Rough figures, taken from calculations and perturbed at random

compound & space group & case & theory & remark & result \\
\hline
gallium mononitride & - & ($\mathrm{O_{N}}$–$\mathrm{Sc_{Ga}}$) defect complex & approximate DFT-HSE06 & - & binding energy of the complex for $\mathrm{O_{N}}^{•}$ + $\mathrm{Sc_{Ga}}^{×}$ → ($\mathrm{O_{N}}$–$\mathrm{Sc_{Ga}}$)$^{•}$ (> 0 is attractive) 0.24 eV \\
β-Ga2O3 & C2/m & Zn on Ga's site next to Zr on Ga's site & approximate DFT-HSE06 & - & binding energy of the complex for neutral defects (> 0 is attractive) 3.87 eV \\
monoclinic HfO2 & P21/c & Y on Hf's site next to interstitial Cu & approximate DFT-HSE06 & - & binding energy of the complex for Fermi level in the middle of the gap (> 0 is attractive) 0.41 eV \\
h-boron nitride & - & ($\mathrm{Be_{B}}$–$\mathrm{C_{B}}$) defect complex & approximate DFT-HSE06 & - & binding energy of the complex for Fermi level at the valence band maximum (> 0 is attractive) 0.83 eV \\
bixbyite diindium trioxide & Ia$\bar{3}$ & ($\mathrm{V_{O}}$–$\mathrm{V_{O}}$) defect complex & approximate DFT-HSE06 & - & binding energy of the complex for $\mathrm{V_{O}}^{•}$ + $\mathrm{V_{O}}^{•}$ → ($\mathrm{V_{O}}$–$\mathrm{V_{O}}$)$^{••}$ (> 0 is attractive) 0.73 eV \\
cubic Y2O3 & Ia-3 & interstitial O next to interstitial O & approximate DFT-HSE06 & - & binding energy of the complex for $\mathrm{O_{i}}^{×}$ + $\mathrm{O_{i}}^{•}$ → ($\mathrm{O_{i}}$–$\mathrm{O_{i}}$)$^{•}$ (> 0 is attractive) 0.15 eV \\
monoclinic zirconium(IV) oxide & - & ($\mathrm{Cl_{O}}$–$\mathrm{Hf_{Zr}}$) defect complex & approximate DFT-HSE06 & - & binding energy of the complex for neutral defects (> 0 is attractive) -0.25 eV \\
alpha-quartz SiO2 & P3221 & Ge on Si's site next to interstitial Li & approximate DFT-HSE06 & - & binding energy of the complex for $\mathrm{Ge_{Si}}^{×}$ + $\mathrm{Li_{i}}^{•}$ → ($\mathrm{Ge_{Si}}$–$\mathrm{Li_{i}}$)$^{•}$ (> 0 is attractive) 0.09 eV \\
elemental silicon & - & ($\mathrm{As_{Si}}$–$\mathrm{S_{Si}}$) defect complex & approximate DFT-HSE06 & - & binding energy of the complex for neutral defects (> 0 is attractive) 1 eV \\
cadmium(II) telluride & - & ($\mathrm{Na_{Cd}}$–$\mathrm{P_{Te}}$) defect complex & approximate DFT-HSE06 & the host may rearrange around Na_Cd–P_Te(+2); the host may rearrange around P_Te(+1) & binding energy of the complex for $\mathrm{Na_{Cd}}$′ + $\mathrm{P_{Te}}^{•}$ + 2 h⁺ → ($\mathrm{Na_{Cd}}$–$\mathrm{P_{Te}}$)$^{••}$ (> 0 is attractive) 0.36 eV \\
alpha-Al2O3 & R-3c & Ge on Al's site next to Ti on Al's site & approximate DFT-HSE06 & some electrons of Ge_Al(-3) may be the host's own & binding energy of the complex for $\mathrm{Ge_{Al}}$′′′ + $\mathrm{Ti_{Al}}$′ → ($\mathrm{Ge_{Al}}$–$\mathrm{Ti_{Al}}$)′′′′ (> 0 is attractive) -0.66 eV \\
rutile SnO2 & P42/mnm & N on O's site next to a vacancy of O & approximate DFT-HSE06 & - & binding energy of the complex for neutral defects (> 0 is attractive) 0.91 eV \\